Calculated results with some random noise added

Within approximate HSE06 hybrid DFT, N on O's site next to Ta on Hf's site in HfO2 (Pca21) (remark: some electrons of N_O–Ta_Hf(-5) may be the host's own; N_O–Ta_Hf(-5) may not be converged; some electrons of N_O–Ta_Hf(-6) may be the host's own; N_O–Ta_Hf(-6) may not be converged) is found to have a (5-/6-) CTL above the VBM of 5.8 eV.
The V_C–P_Si complex in 4H-silicon carbide (#186) was studied in approximate HSE06 hybrid DFT, where its acceptor ionization energy (0/-) equals 2.69 eV.
A Ba_Zr center in monoclinic zirconia (#14) was studied in approximate HSE06 hybrid DFT (remark: the host may rearrange around Ba_Zr(+1); a lower state of Ba_Zr(+1) may be missing; the host may rearrange around Ba_Zr(0)), where its (+/0) CTL above the VBM equals 0.6 eV.
Within approximate HSE06 hybrid DFT, the V_B–Si_B complex in c-boron nitride is found to have a (-/2-) CTL above the VBM of 3.39 eV.
Within approximate HSE06 hybrid DFT, the Ti_Al–Ge_Al complex in alpha-alumina (#167) is found to have a pair binding energy for Ge_Al[-] + Ti_Al[-] ⇌ (Ge_Al–Ti_Al)[2-] (energy released on pairing) of -0.06 eV.
Within approximate HSE06 hybrid DFT, the Sn_Si–Ga_Si complex in quartz (silica) (#154) is found to have an acceptor ionization energy (0/-) of 0.88 eV.
Within approximate HSE06 hybrid DFT, the Sr_Hf–La_Zr complex in ordered Hf0.5Zr0.5O2 (#7) (ordered alloy) is found to have a pair binding energy for neutral defects (energy released on pairing) of 0.21 eV.
The V_O–F_O complex in rhombohedral perovskite lanthanum aluminate was studied in approximate HSE06 hybrid DFT, where its pair binding energy for F_O[+] + V_O[0] ⇌ (F_O–V_O)[+] (energy released on pairing) equals -0.07 eV.
The Ca_Ga–Be_Ga complex in wurtzite gallium nitride (#186) was studied in approximate HSE06 hybrid DFT, where its pair binding energy for Be_Ga[-] + Ca_Ga[-] ⇌ (Be_Ga–Ca_Ga)[2-] (energy released on pairing) equals -0.85 eV.
Within approximate HSE06 hybrid DFT, P on Te's site next to interstitial H in ZnTe (F-43m) is found to have a pair binding energy for neutral defects (energy released on pairing) of 3.05 eV.
Migration of the O interstitial in calcium fluoride (#225) (fluorite-type, doubly negative) was studied in approximate r2SCAN meta-GGA (remark: In r2SCAN a form with the displaced host atom further from the guest, or the host further rearranged, lies up to 0.1 eV below the lowest compact form), where its energy barrier for three-dimensional migration equals 1.67 eV.
The Ge_In–Ga_In complex in bixbyite indium oxide was studied in approximate HSE06 hybrid DFT, where its pair binding energy for neutral defects (energy released on pairing) equals 0.1 eV.
The V_Ge–As_Ge complex in argutite (germanium dioxide) was studied in approximate HSE06 hybrid DFT (remark: As_Ge–v_Ge can rearrange into a lower defect; v_Ge can rearrange into a lower defect), where its pair binding energy for EF = Ev + Eg/2 (energy released on pairing) equals 1.68 eV.
The Si_N–O_N complex in β-silicon nitride (#176) was studied in approximate HSE06 hybrid DFT, where its (-/2-) CTL above the VBM equals 4.46 eV.
Within approximate HSE06 hybrid DFT, the Ga_i–S_O complex in beta-gallium oxide (remark: at or just beyond a band edge in HSE06) is found to have a (+/-) CTL above the VBM of 4.27 eV.
Within approximate r2SCAN meta-GGA, migration of the S interstitial in tin dioxide (#136) (rutile, doubly positive) is found to have a migration barrier along [0 0 1] of 1.38 eV.